Rough figures, taken from calculations and perturbed at random.

According to approximate r2SCAN, the E<sub>rel</sub> (substitutional, Ge atomic layer 3, main interface site = 0) for Be_Ge at the GaAs/Ge(001) heterointerface (1.55 × 10¹⁴ atoms per square centimeter) equals about 0.6 eV.
The energy on the substitutional site in the first atomic layer of Ge relative to the main interface site obtained with approximate r2SCAN for C_Ge at the GaAs/Ge(001) heterointerface (1.55 × 10¹⁴ atoms per square centimeter) is 0.88 eV.
As for the In<sub>0.5</sub>Al<sub>0.5</sub>As/In<sub>0.5</sub>Ga<sub>0.5</sub>As(001) heterojunction with an interfacial O_As defect (1.44 × 10¹⁴ atoms per square centimeter), the relative energy ΔE (substituting for As in In<sub>0.5</sub>Ga<sub>0.5</sub>As atomic layer 7, main interface site = 0) with approximate r2SCAN comes out at 1.03 eV.
With approximate r2SCAN, the total energy with the impurity replacing As in the first atomic layer of Al<sub>0.25</sub>Ga<sub>0.75</sub>As minus that with it at the main interface site for Sb in place of As at the interface of Al0.25Ga0.75As on GaAs(001) (1.56×10¹⁴ per cm²) is about 0.09 eV.
